Estimates for ideal, clean interfaces

compound, functional, remark, work of separation (WoS) [J m-2]
P2/c GdTaO4(001)/Fm-3m CaO(100) junction, ML-estimated r2SCAN+rVV10, -, 1
Cmcm SrSn(001)/P63/mmc AlTi4N3(0001) junction, ML-estimated r2SCAN+rVV10, -, 2.1
Cmcm ZrSi(001) on Pm-3n Mo3Si(110), ML-estimated r2SCAN+rVV10, -, 3.8
P63/mmc Os(10-11)/Fm-3m Mg2Sn(111) junction, ML-estimated r2SCAN+rVV10, this method failed a lab check: work of separation, 2.5
P6/mmm LaGa2(10-12)/Fm-3m Rh(100) junction, ML-estimated r2SCAN+rVV10, -, 3.7
Pbcn W2C(101)/I41/amd ScVO4(100) junction, ML-estimated r2SCAN+rVV10, this method failed a lab check: work of separation, 2.4
R-3m B13C2(0001) on P63/mmc Tc(10-11), ML-estimated r2SCAN+rVV10, -, 5.1
F-43m CdTe(110)/F-43m AlP(110) junction, ML-estimated r2SCAN+rVV10, -, 0.6